Predictions of a model fitted to DFT

formula & space group & system & method & remark & result \\
\hline
cubic Ca$_{6}$TiO$_{8}$ & Fm$\bar{3}$m & Ti$_\text{Ca}$, in the growth that favours it most & ML-r2SCAN with HSE06 band edges & further charges may be stable & defect formation energy E^f for a mid-gap Fermi level -2.08 eV \\
monoclinic Ba$_{5}$Na$_{12}$Ag$_{2}$Hg$_{2}$F$_{28}$ & C2/c & (10$\bar{1}$) surface plane, from the bulk band edges & ML-r2SCAN & - & ionisation energy 5.03 eV \\
Ge$_{57}$Te$_{17}$Se$_{26}$ glass (at.%) & - & - & ML-r2SCAN+rVV10 & a learned potential made the glass & Young's modulus 36.4 GPa \\
1L-MoTe$_{2}$ on a NbC(100) electrode & - & - & ML-r2SCAN+rVV10 with HSE06 band edges & this method failed a lab check & Schottky barrier height for electrons 0.25 eV \\
Si$_{8}$As$_{63}$Te$_{29}$ glass (at.%) & - & - & an ML model of a learned potential & - & specific mass 4.82 g/cm³ \\
monoclinic GaAl$_{2}$As$_{3}$ & Cc & Mo$_\text{Ga}$ & ML-HSE06 & further charges may be stable & transition level ε(0/+) measured from the VBM 0.55 eV \\
P63/mmc Lu(10-11) on Ia-3d Y3Al5O12(110) & - & - & ML-r2SCAN+rVV10 with HSE06 band edges & this method failed a lab check & Schottky barrier height for electrons 1.14 eV \\
amorphous Ga12Sb2Te82Se4 & - & - & an ML model of a learned potential & - & specific mass 5.61 g/cm³ \\
Ba2ZnBi3 & Pmm2 & - & ML-r2SCAN+rVV10 & - & incompressibility 34.3 GPa \\
amorphous Ga0.9Ca0.1O1.45 on 4H-SiC & - & - & ML-r2SCAN with hybrid band edges & a learned potential made the glass; this method failed a lab check & conduction band offset (Ga$_{0.9}$Ca$_{0.1}$O$_{1.45}$ relative to 4H-SiC) -0.92 eV \\
Ta$_2$FePtSn$_2$ & No. 122 & substitutional Nd impurity at the Sn site, in the growth that favours it most & ML-r2SCAN with HSE06 band edges & further charges may be stable & defect formation energy E^f for a mid-gap Fermi level 3.28 eV \\
monoclinic Y$_{10}$Sc$_{7}$Al$_{2}$Ni$_{3}$ & C2/m & - & ML-r2SCAN & - & electron-phonon resistivity at 300 K 222 μΩ-cm \\
tetragonal Ti$_{5}$Co$_{4}$Pd & P4/mmm & - & ML-r2SCAN & - & ΔE$_{f}$ -0.41 eV per atom \\
orthorhombic Zr$_{2}$Pd$_{3}$Cd & Pnma & (101) surface plane & ML-r2SCAN & - & work function φ 4.09 eV \\
(ZrO$_{2}$)$_{0.848}$(SiO$_{2}$)$_{0.105}$(Ga$_{2}$O$_{3}$)$_{0.047}$ glass & - & - & ML-r2SCAN+rVV10 & a learned potential made the glass & gravimetric density 5.18 g/cm³ \\
Ge$_{2}$Sb$_{2}$Te$_{5}$(0001)/orthorhombic BaTiO$_{3}$(010) heterojunction & - & - & ML-r2SCAN+rVV10 with HSE06 band edges & - & valence band offset E$_{v}$(Ge$_{2}$Sb$_{2}$Te$_{5}$) − E$_{v}$(BaTiO$_{3}$) 2.36 eV \\
Hg5Se4Te & R3m & - & ML-HSE06 & - & predicted E$_{gap}$ 0.00 eV \\
(Al$_{2}$O$_{3}$)$_{0.76}$(La$_{2}$O$_{3}$)$_{0.14}$(Sc$_{2}$O$_{3}$)$_{0.1}$ glass & - & - & ML-r2SCAN+rVV10 & a learned potential made the glass & E$_{form}$ -3.38 eV per atom \\
In0.5Al0.0625Ga0.4375As/Al0.5Ga0.5As0.875Sb0.125 on AlAs0.625Sb0.375(001) & - & - & ML-HSE06 with spin–orbit coupling & this method failed a lab check & valence band offset E$_{v}$(In$_{0.5}$Al$_{0.0625}$Ga$_{0.4375}$As) − E$_{v}$(Al$_{0.5}$Ga$_{0.5}$As$_{0.875}$Sb$_{0.125}$) 0.00 eV \\
hexagonal Ba$_{5}$Y$_{2}$O$_{9}$Br$_{2}$ & P6$_{3}$/mmc & - & ML-r2SCAN & - & incompressibility 61 GPa \\
1L-arsenene on a Ga(010) electrode & - & - & ML-r2SCAN+rVV10 with HSE06 band edges & this method failed a lab check & Schottky barrier height for electrons 0.72 eV \\
orthorhombic Cs$_{2}$LiTaTe$_{4}$ & Fddd & Te$_\text{i}$, in the growth that favours it most & ML-r2SCAN+rVV10 with HSE06 band edges & further charges may be stable & defect formation energy E^f for a mid-gap Fermi level 0.79 eV \\
monoclinic SrPtSe$_{2}$ & P2$_{1}$/c & - & ML-GW (G0W0 from r2SCAN) & - & predicted E$_{gap}$ 1.63 eV \\
SiGe (Ge content 3.125%)/Ge heterojunction, pseudomorphic on GaAs(001) & - & - & ML-HSE06 with spin–orbit coupling & this method failed a lab check & valence band offset E$_{v}$(Si$_{0.96875}$Ge$_{0.03125}$) − E$_{v}$(Ge) -0.59 eV \\
orthorhombic AgPO(SeO$_{3}$)$_{2}$ & Cmcm & (100) surface plane, from the bulk band edges & ML-HSE06 & - & ionisation energy 6.58 eV \\
rhombohedral La$_{2}$Al$_{9}$In$_{9}$Ga$_{3}$Ni$_{3}$ & R3m & - & ML-r2SCAN & - & bare plasma frequency ω$_{pl}$ 3.69 eV \\
I41md TaAs(001) on P4/nmm PbClF(001) & - & - & ML-r2SCAN+rVV10 with HSE06 band edges & this method failed a lab check & Schottky barrier height for electrons 1.14 eV \\
Ba$_{2}$OTe(001)/InP(110) heterojunction & - & - & ML-r2SCAN+rVV10 with HSE06 band edges & - & valence band offset E$_{v}$(Ba$_{2}$OTe) − E$_{v}$(InP) -0.06 eV \\
orthorhombic In$_{2}$SnMoO$_{8}$ & Cmmm & - & ML-r2SCAN and r2SCAN+rVV10 & - & static relative permittivity 32.6 \\
IrSn$_{2}$/Si(111), with interfacial Pt & - & - & ML-r2SCAN & - & interfacial energy σ 0.06 J/m² \\
orthorhombic Na$_{2}$AsTe$_{2}$ & P2$_{1}$2$_{1}$2$_{1}$ & - & ML-r2SCAN+rVV10 & - & average LTC at room temperature excluding isotope scattering, from r2SCAN Boltzmann transport calculations 0.41 W/m·K \\
trigonal Ba$_{2}$TeCl$_{2}$ & P$\bar{3}$m1 & (01$\bar{1}$1) surface plane & ML-r2SCAN & - & ionisation energy 5.01 eV \\